In2Hg3Se2S4 (P2_1/c) by ML-HSEsol -> heat of formation -0.42 eV atom⁻¹
CoSi2/c-BN(001) stack by ML-r2SCAN with HSE06 band edges (remark: this method failed a lab check) -> electron Schottky barrier 3.12 eV